A fitted model's guesses (not calculations):

We ran ML-GGA-PBEsol on NiCo3 (Cmc21, #36) and found that its room-temperature resistivity is 2.56 micro-ohm cm.
When HfMnB3 (P2, #3) is calculated with ML-GGA-PBEsol, the room-temperature resistivity is 44.7 micro-ohm cm.
We ran ML-r²SCAN on Mo2SiO7 (P1) and found that its room-temperature resistivity is 44.1 micro-ohm cm.
When YbRhAu (Pnma, #62) is calculated with ML-r²SCAN, the room-temperature resistivity is 28.9 micro-ohm cm.
We ran ML-GGA-PBEsol on NbCdCo4 (F-43m, #216) and found that its room-temperature resistivity is 48 micro-ohm cm.
When EuAg4Zn8 (I4/mmm, #139) is calculated with ML-GGA-PBEsol, the room-temperature resistivity is 20.5 micro-ohm cm.
We ran ML-r²SCAN on Hf4GeNb4C (R3m, #160) and found that its room-temperature resistivity is 100 micro-ohm cm.
When Ba2NaN3 (P-3m1, #164) is calculated with ML-r²SCAN, the room-temperature resistivity is 102 micro-ohm cm.
We ran ML-r²SCAN on SiAs2Ir3O10 (Imm2, #44) and found that its room-temperature resistivity is 41.6 micro-ohm cm.
When CsPd2P2 (I4/mmm, #139) is calculated with ML-GGA-PBEsol, the room-temperature resistivity is 25.9 micro-ohm cm.
We ran ML-r²SCAN on RaSm63 (Fm-3m, #225) and found that its room-temperature resistivity is 151 micro-ohm cm.
When LiCa2Mg3Ti6Cu6 (I-43m, #217) is calculated with ML-GGA-PBEsol, the room-temperature resistivity is 107 micro-ohm cm.
We ran ML-r²SCAN on YMgPd (Pnma, #62) and found that its room-temperature resistivity is 30.7 micro-ohm cm.
We ran ML-r²SCAN on LuNi2NbZn2 (Cmmm, #65) and found that its room-temperature resistivity is 28.8 micro-ohm cm.
We ran ML-GGA-PBEsol on Au12TlSn6 (R-3, #148) and found that its room-temperature resistivity is 39.0 micro-ohm cm.
When Hf2Ni2Si3 (Cmcm) is calculated with ML-r²SCAN, the room-temperature resistivity is 43.5 micro-ohm cm.
When Ti8V6B6N7 (C2/m, #12) is calculated with ML-r²SCAN, the room-temperature resistivity is 43.7 micro-ohm cm.
When A15 Nb3Bi is calculated with ML-r²SCAN, the room-temperature resistivity is 75 micro-ohm cm.
When ScCoGe3 (Cmmm, #65) is calculated with ML-r²SCAN, the room-temperature resistivity is 52 micro-ohm cm.
When MgHf4N5 (I4/m, #87) is calculated with ML-GGA-PBEsol, the room-temperature resistivity is 13.8 micro-ohm cm.
We ran ML-r²SCAN on Hf5ZnGeSb2 (Cmcm, #63) and found that its room-temperature resistivity is 38.6 micro-ohm cm.
When La2FeRh3Ge12 (P6/mmm, #191) is calculated with ML-r²SCAN, the room-temperature resistivity is 95 micro-ohm cm.
We ran ML-GGA-PBEsol on Y4TaC3N4 (P63, #173) and found that its room-temperature resistivity is 66 micro-ohm cm.
When Sr8V3Te4N4 (I4/mmm, #139) is calculated with ML-GGA-PBEsol, the room-temperature resistivity is 87 micro-ohm cm.